Estimates for ideal, clean interfaces

We ran estimated r²SCAN+rVV10 on orthorhombic LiB₃O₅(100) on top of cubic FeSi(110) and found that its work of separation is 0.81 J/m². We ran estimated r²SCAN+rVV10 on hexagonal Zr(10-11) on top of tetragonal Ba₂CaWO₆(112) (remark: this method failed a lab check: work of separation) and found that its work of separation is 2.55 J/m².